Predictions of a model fitted to DFT:

ML-r2SCAN run on tetragonal AlYAg2O4 (space group I-4) finished: low-frequency dielectric constant = 12
ML-r2SCAN and r2SCAN+rVV10 run on rhombohedral strontium nitride chloride (space group R-3m) finished: low-frequency dielectric constant = 13